formula & theory & remark & work of separation [J m-2] \\
\hline
BaO(100)/K2Se3(010) interface & ML-r2SCAN+rVV10 & this method failed a lab check & 0.5 \\
MoP(10-10)/ZrSe2(0001) interface & ML-r2SCAN+rVV10 & this method failed a lab check & 0.3 \\
P42/mnm MoO2(001) on F-43m GaN(110) & ML-r2SCAN+rVV10 & this method failed a lab check & 1.9 \\
AlGaN2(100) [wurtzite (11-20)]/ferroelectric orthorhombic HfO2(210) interface & ML-r2SCAN+rVV10 & this method failed a lab check & 2.1 \\
CuAl2(101)/BeO(10-10) interface & ML-r2SCAN+rVV10 & this method failed a lab check & 0.7 \\
HoTl(110)/Fe2O3(0001) interface & ML-r2SCAN+rVV10 & this method failed a lab check & 3.6 \\
Ni3Sn4(20-1)/AgAlTe2(101) interface & ML-r2SCAN+rVV10 & this method failed a lab check & 1.0 \\
Fm-3m Ni(111) on P-43m Cu3TaSe4(110) & ML-r2SCAN+rVV10 & this method failed a lab check & 1.6 \\
monoclinic HfZrO4(001) [ferroelectric hafnia (100)]/Nb3Si2(100) interface & ML-r2SCAN+rVV10 & this method failed a lab check & 2.2 \\
RuAl(100)/Ca2Si(001) interface & ML-r2SCAN+rVV10 & this method failed a lab check & 3.6 \\
MnSb(10-10)/rhombohedral Al2O3(01-12) interface & ML-r2SCAN+rVV10 & this method failed a lab check & 0.5 \\
Im-3m Ra(100) on I4/mcm CuAl2(110) & ML-r2SCAN+rVV10 & this method failed a lab check & 1.4 \\
BaAgSb(0001)/InAs(111)A interface & ML-r2SCAN+rVV10 & this method failed a lab check & 1.0 \\
MgAl2O4(110)/Ca2SiO4(010) interface & ML-r2SCAN+rVV10 & this method failed a lab check & 2.1 \\
Fm-3m Al(111) on C2/c LaNbO4(110) & ML-r2SCAN+rVV10 & this method failed a lab check & 0.7 \\
I41/amd BaCu2O2(001) on Fm-3m SrSe(100) & ML-r2SCAN+rVV10 & this method failed a lab check & 1.1 \\